GaFe₃O₂F₈ [P4/mcc] was studied in ML-r2SCAN+U+rVV10, where its energy offset of the next same-spin conduction band equals 0.03 eV.